Estimated by a model fitted to DFT

surrogate r²SCAN+rVV10 predicts that the Ga(111)/hexagonal C(0001) interface has a work of separation W_sep of 0.37 J/m^2.